Estimates, from a fitted model

# ML-estimated formation enthalpy [eV/atom]; ML-estimated volume per atom [Å³]
Cd₂SnSe₄ -0.57 28.2
Mn₃Ga₀.₀₆N₁.₈₉ -0.42 10.46
Ru₃Sr₁₃O₂₈ -2.3 14.60
RuO₄ -0.64 15.60
Sc₄AsS₂ -1.7 19.21
ScB₆ -0.41 9.16
Ru₃Ti₂Si -0.8 13.80
MoK₃NO₃ -1.7 20.0